ML-DFT-r2SCAN predicts that CsPtOsO$_{6}$ (Imma) has an incompressibility of 124 GPa. ML-DFT-r2SCAN gives Y$_{5}$Si$_{3}$ on top of H-terminated diamond(110) a specific interfacial energy of 0.34 J m⁻².